Estimated by a model fitted to DFT

{"formula": "P63/mmc Cr2AlC(0001) on R-3m NaN3(01-12)", "xc": "ML-r2SCAN+rVV10", "remark": "this method failed a lab check: work of separation", "work of separation [J/m²]": 0.5}
{"formula": "I4/mmm TiH2(101) on Pnma NiSi(001)", "xc": "ML-r2SCAN+rVV10", "work of separation [J/m²]": 2.7}
{"formula": "gadolinium scandate (100)/cadmium telluride (110)", "xc": "ML-r2SCAN+rVV10", "work of separation [J/m²]": 0.5}
{"formula": "I4/mcm Ta2Si(112) on P63/mmc Lu(0001)", "xc": "ML-r2SCAN+rVV10", "work of separation [J/m²]": 3.7}